Estimates, from a fitted model

For each compound: ML-estimated thermal conductivity [W/(cm K)]; ML-estimated microhardness [GPa]; ML-estimated Debye θ [K]; ML-estimated melting point [K]; ML-estimated highest phonon frequency [cm^-1]
CuFe2S4, 0.039 3.27 341 1182 384
BaMg5Sb4, 0.022 1.65 254 1403 255
Ti1.007S1.97O0.03, 0.053 1.63 329 1410 391
MgGeAs2, 0.08 5.5 296 1056 313
Ag4MgO3, 0.027 2.67 230 1252 532
AsPtY, 0.09 5.1 264 1889 206
Sb6Sr5Zn2, 0.011 2.32 225 1340 187
IrPZr2, 0.11 8.7 328 2340 367
Ag2CaSe4Sn, 0.0046 1.21 161 1085 252
Yb3Sc5Se12, 0.013 3.02 243 1684 250
Cs3F5Sn, 0.0059 1.05 150 810 375
LiY0.87Lu0.13F4, 0.048 2.65 415 1102 482
Ce4Zn2P5, 0.018 4.82 299 1746 313
BiMg, 0.16 1.02 159 745 188
Ga3S4 (C2/m, monoclinic), 0.030 3.33 291 1262 411
Sc0.6Y1.4C2O7, 0.029 5.6 505 1479 1564
Mg3Sb1.6Bi0.4 (P-3m1, trigonal), 0.013 0.64 214 1227 251
RbCa0.98Mn0.02F3, 0.029 1.12 371 1369 380
LaO, 0.43 5.0 357 2674 304
SrZn2Sb0.5As1.5, 0.021 3.09 262 1408 202
Rb3S3Sb, 0.0074 0.71 158 906 319
HgW3S7, 0.043 3.99 218 1394 490
CeCoO3, 0.049 8.6 405 1812 598
lithium aluminum disulfide, 0.10 2.79 420 1498 466